WPt4CuGa2 (P4/mmm, No. 123); ML-r²SCAN; minimum unscreened plasma frequency: 4.16 eV